Estimated by a model fitted to DFT

According to estimated HSE06, the Ba-B pair (Ba_B–B_N) in hexagonal BN (remark: shallow levels aren't counted) has a transition level above valence band (+1/0) of 2.21 eV.
According to ML-HSE06, the Sn-Na pair (Sn_Al–Na_Al) in AlN (remark: shallow levels aren't counted) has a transition level above valence band (+1/0) of 0.79 eV.
According to estimated HSE06, the Cr-P pair (Cr_i–P_O) in A-type La2O3 (remark: shallow levels aren't counted) has a transition level above valence band (-1/-2) of 5.02 eV.
According to ML-estimated HSE06, the Na-C pair (Na_Si–C_O) in sinoite (Si2N2O) has a binding energy (positive if they attract) (Fermi level at the conduction band's bottom) of -3.04 eV.
According to ML-estimated HSE06, the Li-Cd pair (Li_Si–Cd_Si) in alpha-quartz SiO2 (P3221) (remark: shallow levels aren't counted) has a transition level above valence band (-3/-4) of 4.89 eV.
According to ML-r2SCAN, interstitial N diffusion in rutile SnO2 (-1 charge state) has a migration barrier of 1.54 eV.
According to ML-predicted HSE06, the Fe-Te pair (Fe_i–Te_O) in cubic Sc2O3 has a binding energy (positive if they attract) (Te_O(+1) + Fe_i(+2) → Te_O–Fe_i(+3)) of 0.5 eV.
At the ML-predicted HSE06 level, the Fe-Mg pair (Fe_i–Mg_Ti) in rutile (TiO2) (remark: shallow levels aren't counted) shows a transition level above valence band (0/-1) of 2.04 eV.
According to ML-estimated HSE06, the Al-Al pair (Al_Si–Al_C) in zincblende SiC has a binding energy (positive if they attract) (Al_C(+1) + Al_Si(-1) → Al_C–Al_Si(0)) of 1.1 eV.
According to estimated HSE06, the Cd-Al pair (Cd_Hf–Al_Hf) in monoclinic HfO2 has a binding energy (positive if they attract) (Al_Hf(+1) + Cd_Hf(0) → Al_Hf–Cd_Hf(+1)) of 1.32 eV.
According to ML-predicted HSE06, Ca on Mg's site next to interstitial F in MgO (Fm-3m) (remark: shallow levels aren't counted) has a transition level above valence band (0/-1) of 1.18 eV.
According to estimated HSE06, the S-O pair (S_O–O_Y) in cubic Y2O3 (Ia-3) has a binding energy (positive if they attract) (O_Y(-1) + S_O(0) → O_Y–S_O(-1)) of 2.11 eV.